Estimated by a model fitted to DFT

[ML-r2SCAN] rock-salt ZrN, vacancy-assisted As on N sites (with V_N): migration barrier = 4.44 eV
[surrogate HSE06] HfZrO4 (space group Pc), Ba on Zr's site next to Y on Hf's site, an ordered alloy: binding energy evaluated at the host's own trapped hole's level = 0.22 eV
[surrogate HSE06] α-quartz SiO2, O interstitial beside interstitial Na (remark: shallow levels aren't counted): +1/0 level below the conduction band minimum = 5.02 eV
[estimated r2SCAN] CdTe (space group F-43m), N interstitial, q = +1, zinc-blende: hopping barrier for long-range diffusion = 0.82 eV